The numbers that follow are not calculations or measurements: all are machine-learned estimates of what the specified method would give. Some random noise has been added.

Property: binding energy; system: substitutional O on the S site with an adsorbed Ta atom as its nearest neighbour in monolayer WS2 (remark: all defects neutral); ML-estimated hybrid DFT (HSE06) value: 1.0 eV.
For the centre in monolayer WS2 resulting from the capture of an extra Cu atom on the monolayer by the S monovacancy, the ML-estimated hybrid DFT (HSE06) pair binding energy (energy of the isolated neutral defects minus that of the neutral pair) is 2.4 eV.
Result for an interstitial silver atom next to an interstitial sodium atom in anatase TiO2 (I41/amd), ML-estimated hybrid DFT (HSE06) level, binding energy E_b (positive means attraction) for neutral defects: about 0.62 eV.
The pair binding energy (neutral pair from neutral constituents, positive means attraction) obtained with ML-estimated hybrid DFT (HSE06) for the complex formed by tin incorporated on the hafnium sublattice and selenium incorporated on the oxygen sublattice (Sn_Hf–Se_O) in zircon-type HfSiO4 is 1.17 eV.
Our ML-estimated hybrid DFT (HSE06) estimate of the binding energy (positive if they attract) (between neutral defects) for a vacancy of Ti next to interstitial B in anatase TiO2 (I41/amd) is about 6.9 eV.
Q: What is the ML-estimated hybrid DFT (HSE06) Eb (neutral defects, energy released on pairing) for the Au_i–Mn_i complex in rutile (titanium dioxide)? A: about 1.8 eV.
